Estimated by a model fitted to DFT

A complex of oxygen on the carbon site and interstitial carbon in diamond (C) was studied in ML-predicted HSE06 (remark: shallow levels aren't counted), where its position of the 0/-1 level above the VBM equals 3.72 eV. Te substituting for O as a nearest neighbour of C occupying one O site in monoclinic ZrO2 (P21/c) was studied in estimated HSE06 (remark: shallow levels aren't counted), where its thermodynamic charge transition level (0/-2) from the valence band equals 3.68 eV. Within ML-HSE06, a nearest-neighbor pair of a beryllium interstitial and a tin atom occupying a hafnium site in monoclinic HfO2 (remark: shallow levels aren't counted) is found to have a ε(+2/0) − E_V of 3.81 eV. The Ag_Al-Si_O pair in θ-Al2O3 (C2/m) was studied in ML-HSE06 (remark: shallow levels aren't counted), where its location of ε(+5/+4) above the valence band edge equals 0.02 eV.